Rough figures, taken from calculations and perturbed at random

* polar orthorhombic HfO2, Zr_i migration, q = +4: approximate r²SCAN (remark: r2SCAN's barrier changed by +0.48 eV from the smaller supercell to the larger, so it may not be converged in the cell's size) migration barrier height along [0 0 1] 2.72 eV